Predictions of a model fitted to DFT (not first-principles results):

monoclinic Fe$_{2}$Te$_{3}$As$_{3}$Rh (C2) by ML-r2SCAN and r2SCAN+rVV10 -> birefringence 0.272
monoclinic VGdNaKO$_{5}$ (C2/c) by ML-r2SCAN and HSE06 -> birefringence 0.037
tetragonal RuTiSbO$_{6}$ (P42$_{1}$2) by ML-r²SCAN -> birefringence 0.122
monoclinic Mg$_{3}$Br$_{8}$ (P2$_{1}$/c) by ML-HSE06 -> birefringence 0.198
monoclinic BSb$_{3}$O$_{9}$ (P2$_{1}$/m) by ML-HSE06 -> birefringence 0.060
triclinic C$_{6}$H$_{14}$N$_{4}$S$_{2}$ (P$\bar{1}$) by ML-HSE06 -> birefringence 0.199
monoclinic PbMg$_{3}$BaN$_{4}$ (Cm) by ML-HSE06 -> birefringence 0.118
cubic Au$_{2}$BaF$_{12}$ (P$\bar{4}$3m) by ML-HSE06 -> birefringence 0.000
MgGe2Te3 (Cc) by ML-HSEsol, of the electrons alone, at long wavelengths -> birefringence 0.657
rhombohedral ZrHf$_{3}$Rb$_{10}$F$_{26}$ (R$\bar{3}$m) by ML-HSE06 -> birefringence 0.004
Ra12SrNi3O16 (Ima2) by ML-r2SCAN, of the electrons alone, at long wavelengths -> birefringence 0.037
monoclinic CoCuAgF$_{6}$ (C2/c) by ML-r2SCAN+U and HSE06 -> birefringence 0.067